Machine-learning estimates, not calculations

ML-estimated HSE06 predicts that In on Zr's site next to Si on Zr's site in monoclinic ZrO2 [P21/c] has a binding energy Eb (In_Zr⁻ + Si_Zr⁰ → (In_Zr–Si_Zr)⁻, > 0 is attractive) of 0.37 eV.
ML-HSE06 predicts that Al_In–Sc_In in zinc-blende InP [F4̄3m] has a binding energy Eb (Fermi energy at the conduction band edge, > 0 is attractive) of -0.04 eV.
surrogate HSE06 gives Sn_Mg–Y_Mg in rock-salt MgO a binding energy Eb (Sn_Mg²⁺ + Y_Mg⁺ → (Sn_Mg–Y_Mg)³⁺, > 0 is attractive) of -0.86 eV.
surrogate HSE06 predicts that P_C–Beᵢ in cubic C [Fd3̄m] has a binding energy Eb (Fermi energy at the valence band edge, > 0 is attractive) of -1.29 eV.
surrogate HSE06 predicts that Sn on the Zn site next to interstitial vanadium in cubic ZnTe has a binding energy Eb (Sn_Zn⁰ + vanadiumᵢ⁰ → (Sn_Zn–vanadiumᵢ)⁰, > 0 is attractive) of 0.43 eV.
estimated HSE06 gives Ga_Al–Ta_Al in sapphire (Al₂O₃) a binding energy Eb (Ga_Al⁰ + Ta_Al²⁺ → (Ga_Al–Ta_Al)²⁺, > 0 is attractive) of 0.05 eV.
surrogate HSE06 predicts that Na_Mo–V_Mo in 2H-MoS₂ has a binding energy Eb (Na_Mo⁻ + V_Mo⁻ → (Na_Mo–V_Mo)²⁻, > 0 is attractive) of 1.94 eV.
ML-HSE06 predicts that Cd on Hf's site next to Sc on Hf's site in monoclinic HfO2 [P21/c] has a binding energy Eb (Cd_Hf²⁻ + Sc_Hf⁻ → (Cd_Hf–Sc_Hf)³⁻, > 0 is attractive) of -0.33 eV.
estimated HSE06 predicts that Ge on Si's site next to Nb on Si's site in 4H-SiC [P63mc] has a binding energy Eb (Fermi energy at mid-gap, > 0 is attractive) of 0 eV.
ML-estimated HSE06 gives Ca_Ga–V_Ga in cubic GaAs a binding energy Eb (neutral defects, > 0 is attractive) of 1.02 eV.
ML-HSE06 predicts that Ge_B–Mg_B in h-BN has a binding energy Eb (neutral defects, > 0 is attractive) of 2.88 eV.
surrogate HSE06 gives Be on Al's site next to interstitial N in wurtzite AlN [P63mc] a binding energy Eb (Be_Al⁻ + Nᵢ⁺ → (Be_Al–Nᵢ)⁰, > 0 is attractive) of 1.68 eV.
ML-HSE06 predicts that C_F–Si_F in cubic CaF₂ [Fm3̄m] has a binding energy Eb (neutral defects, > 0 is attractive) of 5.01 eV.
ML-estimated HSE06 gives Br_O–Y_Sc in cubic Sc₂O₃ [Ia3̄] a binding energy Eb (Br_O²⁺ + Y_Sc⁰ → (Br_O–Y_Sc)²⁺, > 0 is attractive) of 0.14 eV.
surrogate HSE06 predicts that Ti on La's site next to Ti on La's site in hexagonal La2O3 [P-3m1] has a binding energy Eb (Ti_La⁻ + Ti_La⁻ → (Ti_La–Ti_La)²⁻, > 0 is attractive) of 0.22 eV.
ML-HSE06 gives Nᵢ–Niᵢ in Ge-I a binding energy Eb (Nᵢ⁻ + Niᵢ⁰ → (Nᵢ–Niᵢ)⁻, > 0 is attractive) of 0.75 eV.